Estimated by a model fitted to DFT

{"formula": "α-W(110)/tetragonal Dy₂O₂Te(103)", "xc": "surrogate r2SCAN+rVV10", "remark": "this method failed a lab check: work of separation", "work of separation W_sep [J/m^2]": 1.86}
{"formula": "orthorhombic Ag₃Sn(021)/hexagonal SrAg₅(101̄0)", "xc": "surrogate r2SCAN+rVV10", "work of separation W_sep [J/m^2]": 1.91}
{"formula": "cubic Yb(100)/cubic ScAl₃(100)", "xc": "surrogate r2SCAN+rVV10", "work of separation W_sep [J/m^2]": 2.05}
{"formula": "Au(001) on B-ended W2B(001) (CuAl2 structure)", "xc": "surrogate r2SCAN+rVV10", "remark": "this method has passed no lab check, and failed one on pairs that react", "work of separation W_sep [J/m^2]": 2.75}